Machine-learning estimates, not calculations

α-alumina, Zr$_{Al}$-Fe$_{Al}$ associate | ML-estimated DFT-HSE06 (remark: shallow levels aren't counted) | transition level below conduction band (-1/-2) 0.87 eV